Estimates, from a fitted model

Columns: ML-estimated enthalpy of formation ΔH_f [eV atom⁻¹]; ML-estimated bulk modulus [GPa]; ML-estimated Young's modulus [GPa]
erbium iron telluride (ErFeTe₃), -0.8, 42, 56
Ba2HfZn2F12, -3.6, 57, 71
FeOBr, -1.3, 33, 47
Fd-3m Ta2P, -0.74, 230, 300
magnesium carbide (Mg₂C), -0.06, 100, 200
BaCe(CO₃)₂, -2.6, 68, 79
ErRhSI3Br, -1.1, 20, 28
P₂H₂O₄, -1.6, 14, 23